These calculated values have been blurred a little, so none is exact.

For a system consisting of O on Se's site next to Ta on W's site in 2H-WSe2 (P63/mmc), the approximate HSE06 complex binding energy for n-type limit, EF = Ec (energy released on pairing) is 0.6 eV.
What does approximate r2SCAN give for the free energy of solute segregation to grain boundaries of Hg-doped hcp-Co at 500 K? -0.33 eV.
In approximate r2SCAN, the activation energy of diffusion associated with vacancy-mediated Zr diffusion on the Mo sublattice in molybdenum is 4.9 eV.
Approximate HSE06 puts the complex binding energy for neutral defects (energy released on pairing) for a complex of an Al-on-Si substitution and a La-on-Zr substitution (AlSi–LaZr) in zircon-type ZrSiO₄ at 0.41 eV.
For Si0.90625Ge0.09375/Si0.65625Ge0.34375 on Si(001), the valence-band edge of Si₀.₉₀₆₂₅Ge₀.₀₉₃₇₅ above that of Si₀.₆₅₆₂₅Ge₀.₃₄₃₇₅ at the approximate HSE06 + SOC level of theory is -0.28 eV.
Checked the approximate r2SCAN unrelaxed work of separation for amorphous ZrO₂ with a crystalline Pt₃Ti overlayer (remark: a learned potential made the glass) and got 3.73 J m⁻².
Checked the approximate HSE06 complex binding energy for EF = Ev + Eg/2 (energy released on pairing) for a complex of an Al-on-Zr substitution and a Si-on-Zr substitution (AlZr–SiZr) in baddeleyite (zirconium dioxide) and got 1.0 eV.
For Cu Σ3(112) with substitutional S at the expanded GB site, approximate r²SCAN (VASP, on a learned potential's structure, cutoff ev: 450, mesh ang: 32) gives the segregation energy normalised per defect as about -0.3 eV.
The complex binding energy for neutral defects (energy released on pairing) that approximate HSE06 assigns to a complex of substitutional Bi and substitutional In (BiGe–InGe) in germanium is about 1.02 eV.
What does approximate r²SCAN+rVV10 give for the work of separation per unit area of cubic GaP(110)/β-Lu₂Si₂O₇(110)? 0.42 J m⁻².
When Mg on Ga's site next to Te on P's site in zinc-blende GaP (F-43m) is treated with approximate HSE06, the complex binding energy for neutral defects (energy released on pairing) is 3.21 eV.
Approximate HSE06 puts the highest transition-state energy among solute hops for P migration by the vacancy mechanism in SiC (P63mc, 4H, on Si's site, paired with a vacancy of Si, charge +1) (remark: The program warned of excitonic_instability at the lowest form or on the highest hop, so an electronic state may not be the lowest; At the highest saddle the closed shell isn't the lowest electronic state; If the spin changes on the way, to 2 unpaired electrons, the barrier in r2SCAN could be as low as 5.53 eV; If the spin changes on the way, to 2 unpaired electrons, the barrier in HSE06 could be as low as 6.24 eV) at 6.71 eV.
The approximate r²SCAN (VASP, relaxed) result for the ΔSBH for electrons of the B dopant occupying Si site 1 in layer 2 of an amorphous Ti₀.₅₀(Si,Ge)0.50 contact to Si₀.₅Ge₀.₅ (1 Ge and 3 Si nearest neighbors, sample 13) is about 0.20 eV.
